Learned estimates of DFT results (not calculations).

ML-DD-RSH-CAM run on Ba(PF6)2 (P1), F vacancy (remark: further charges may be stable) finished: (+1/0) donor level below the conduction band = 5.49 eV
ML-HSE run on CdZnSe2 (P-4m2), vanadium substituting for Zn (remark: further charges may be stable) finished: (+1/0) donor level below the conduction band = 0.61 eV
ML-HSE run on LuF3 (P63/m), interstitial H (remark: further charges may be stable) finished: (+1/0) donor level below the conduction band = 3.67 eV
ML-DD-RSH-CAM run on MgCd3S4 (P-43m), In substituting for Cd (remark: further charges may be stable) finished: (+1/0) donor level below the conduction band = 0.19 eV
ML-DD-RSH-CAM run on HfAs2O7 (Pa-3), As-on-Hf antisite defect (remark: further charges may be stable) finished: (+1/0) donor level below the conduction band = 3.63 eV
ML-HSE run on Cu3PSe4 (I-42m), vanadium substituting for Cu (remark: further charges may be stable) finished: (+1/0) donor level below the conduction band = 0.05 eV
ML-r2SCAN with HSE06 band edges run on Ta4O(SO4)2 (P21/c), interstitial H (remark: further charges may be stable) finished: (+1/0) donor level below the conduction band = 0.38 eV
ML-HSE run on Y3CuSnSe7 (P1), Zr on Y's site (remark: further charges may be stable) finished: (+1/0) donor level below the conduction band = 0.38 eV
ML-r2SCAN with HSE06 band edges run on Mg6SeS5 (C2/m), Al on Mg's site (remark: further charges may be stable) finished: (+1/0) donor level below the conduction band = 0.27 eV
ML-DD-RSH-CAM run on Hf2TeS6 (C2/m), W substituting for Hf (remark: further charges may be stable) finished: (+1/0) donor level below the conduction band = 0.91 eV
ML-r2SCAN with HSE06 band edges run on Mg3HgO4 (Cmmm), Al substituting for Mg (remark: further charges may be stable) finished: (+1/0) donor level below the conduction band = 0.00 eV
ML-r2SCAN+rVV10 with HSE06 band edges run on SnTe (Pnma), I substituting for Te (remark: further charges may be stable) finished: (+1/0) donor level below the conduction band = 0.00 eV
ML-DD-RSH-CAM run on Ba2TiS4 (P2_1/m), H interstitial (remark: further charges may be stable) finished: (+1/0) donor level below the conduction band = 1.46 eV
ML-HSE run on AgGaTeSe (Cc), Cu substituting for Ga (remark: further charges may be stable) finished: (+1/0) donor level below the conduction band = 1.40 eV
ML-HSE run on MgCu3O4 (P-43m), interstitial H (remark: further charges may be stable) finished: (+1/0) donor level below the conduction band = 0.72 eV
ML-HSE run on AgInSiS4 (I-4), P on S's site (remark: further charges may be stable) finished: (+1/0) donor level below the conduction band = 2.56 eV